Properties predicted by machine learning for materials that may not exist (not calculations).

Calculations on La8Ag2In in C2/m, no. 12 with ML-r2SCAN meta-GGA yield an imaginary part of the dielectric function at 633 nm of 21.7.
With ML-r2SCAN meta-GGA, we obtain for MgZrTc4 in P63mc an imaginary part of the dielectric function at 633 nm of 34.3.
With ML-r2SCAN meta-GGA, we obtain for ZrSc3Ga8 in P3m1, no. 156 an imaginary part of the dielectric function at 633 nm of 25.9.
Calculations on Y2Cu5Au5 in P6/mmm, no. 191 with ML-r2SCAN meta-GGA yield an imaginary part of the dielectric function at 633 nm of 9.5.
Calculations on Hf5AlZn4 in P4/mmm with ML-r2SCAN meta-GGA yield an imaginary part of the dielectric function at 633 nm of 27.3.
Calculations on Mn2Co2Ni2InAl in P-4m2 with ML-r2SCAN meta-GGA yield an imaginary part of the dielectric function at 633 nm of 22.1.
Calculations on YTlBi in Pmm2, no. 25 with ML-r2SCAN meta-GGA yield an imaginary part of the dielectric function at 633 nm of 20.3.
With ML-r2SCAN meta-GGA, we obtain for Zr3Ru2Ga in P4/mmm an imaginary part of the dielectric function at 633 nm of 29.2.
Calculations on LaBe13Cd2Pd2 in Pmm2, no. 25 with ML-r2SCAN meta-GGA yield an imaginary part of the dielectric function at 633 nm of 19.4.
With ML-r2SCAN meta-GGA, we obtain for In3Cu2Si9 in Immm, no. 71 an imaginary part of the dielectric function at 633 nm of 32.7.
Calculations on La2Ni3AgAs4 in P-4m2 with ML-r2SCAN meta-GGA yield an imaginary part of the dielectric function at 633 nm of 15.4.
Calculations on LaNbNi2 in P4/mmm, no. 123 with ML-r2SCAN meta-GGA yield an imaginary part of the dielectric function at 633 nm of 22.1.
With ML-r2SCAN meta-GGA, we obtain for LaLiAs2 in Cmcm an imaginary part of the dielectric function at 633 nm of 7.1.
With ML-r2SCAN meta-GGA, we obtain for CaFe2Ga2 in I4/mmm an imaginary part of the dielectric function at 633 nm of 18.8.
With ML-r2SCAN meta-GGA, we obtain for Al2V8MoWN4 in Pmmm, no. 47 an imaginary part of the dielectric function at 633 nm of 25.7.
With ML-r2SCAN meta-GGA, we obtain for CaPd4Si12 in Im-3, no. 204 an imaginary part of the dielectric function at 633 nm of 17.4.
With ML-r2SCAN meta-GGA, we obtain for La3Ni8Ag3Sn6 in F222, no. 22 an imaginary part of the dielectric function at 633 nm of 14.8.
With ML-r2SCAN meta-GGA, we obtain for TaNi9 in P4/mmm, no. 123 an imaginary part of the dielectric function at 633 nm of 27.7.
Calculations on Lu2Sn17 in R-3m, no. 166 with ML-r2SCAN meta-GGA yield an imaginary part of the dielectric function at 633 nm of 31.4.
With ML-r2SCAN meta-GGA, we obtain for Pt3Pd2Ga9 in Immm, no. 71 an imaginary part of the dielectric function at 633 nm of 19.5.
With ML-r2SCAN meta-GGA, we obtain for Nb6FeZn in I4/mmm, no. 139 an imaginary part of the dielectric function at 633 nm of 27.5.
Calculations on Mn7Zn6Cr8Fe42Cu in F-43m, no. 216 with ML-r2SCAN meta-GGA yield an imaginary part of the dielectric function at 633 nm of 26.4.
With ML-r2SCAN meta-GGA, we obtain for MnFeSb in F-43m, no. 216 an imaginary part of the dielectric function at 633 nm of 13.4.
With ML-r2SCAN meta-GGA, we obtain for La7FeCo7Sb14Ru7 in P4/nmm, no. 129 an imaginary part of the dielectric function at 633 nm of 16.9.